Machine-learning estimates for possibly hypothetical materials

Crystal & Method & Remark & Work of separation (WoS) [J/m2] \\
\hline
RuAl(110) on TaN(001) (rock salt structure) & ML-r2SCAN+rVV10 & this method failed a lab check & 3.48 \\